{"compound": "InTaSrRaO6", "space_group": "P2, no. 3", "method": "ML-r²SCAN", "low-frequency dielectric constant": 25.3}
{"compound": "Ir3Zr2Si5", "space_group": "Ibam, no. 72", "method": "ML-r²SCAN", "unscreened plasma frequency [eV]": 2.41}